A fitted model's guesses for materials that may not exist (not simulated directly):

## orthorhombic Ga5Ag2Ca (Immm), neutral vacancy on the Ag sublattice (VAg), Ag-rich chemical potentials
ML-DFT (r2SCAN) results
defect formation enthalpy ΔHf: 0.4 eV

## cubic Ru2Ta3N (P4132), neutral vacancy on the N sublattice (VN), N-rich chemical potentials
ML-DFT (r2SCAN) results
defect formation enthalpy ΔHf: 3.2 eV